Neural-network predictions (not first-principles results).

We ran ML-r2SCAN on Y₃IrGa₅ (P-62m) and found that its optical reflectivity R at 633 nm is 51.4 %.
When La₁₄Mg₁₂Ir₂Pd₃Au₂ (P4/mmm) is calculated with ML-r2SCAN, the optical reflectivity R at 633 nm is 61.7 %.
We ran ML-r²SCAN+rVV10 on La₆V₃PS₂ (P-6) and found that its optical reflectivity R at 633 nm is 52.6 %.
When YAg₂Zn₂ (C2/m) is calculated with ML-r2SCAN, the optical reflectivity R at 633 nm is 60.2 %.